Estimates, from a fitted model

Columns: ML-estimated band gap [eV]; ML-estimated static permittivity
SnRbICl2 is 2.42 17.8
MgC12Br2Cl12 is 3.38 3.79
Al0.74In0.26N is 3.92 9.8
N0.4C0.6 is 4.59 3.64
Be3K2Te8Si2 is 2.01 9.0
Be0.06Zn0.94O is 3.41 8.3
F8PSb is 6.10 7.3
ZrCdTlSe3 is 1.17 34.6
FePS2O8 is 3.47 6.7
Mo2Bi3Ag3Se3S7 is 0.89 38.0
ZnYb2Te4 is 0.93 14.4
Ni0.8Co0.2C2N2 is 2.88 5.7
K4S11V2 is 1.80 8.2
R-3m Ge2Sb2S4Se is 1.30 67
Tl3Al13Te21 is 1.76 13.1
GaN0.92As0.08 is 2.57 10.5
Sr5Si2As6 is 1.21 14.8
LiZn0.7Hg0.3PS4 is 3.00 9.1
AgGa0.52In0.48Se2 is 1.52 10.0
R-3m Sn3Bi2Se6 is 0.41 119
P-1 TaNdTeO6 is 3.79 20.9
Li3AlO3 is 7.19 7.9
Rb2PtTi0.16C1.84 is 1.78 11.4
LiScP4O12 is 7.17 6.2
SiSnS3 is 2.56 13.2
CsZn0.15Cd0.85YSe3 is 2.49 11.5
Co0.86Mg0.14O is 2.93 14.4
Ga2Ba4Ge6S19 is 3.18 9.7
Sr5ZnS6 is 3.60 10.2
Pnma PbCdO3 is 1.75 19.4
CaZrO0.27S2.73 is 2.29 38.6
Cmc21 Zn1.7Ni0.3PN3 is 3.27 10.9